Machine-learning estimates, not calculations

diamond, vacancy-assisted Mg on C sites (with V_C) in the -4 charge state
functional: estimated r2SCAN
energy barrier for diffusion (excluding formation): 7.15 eV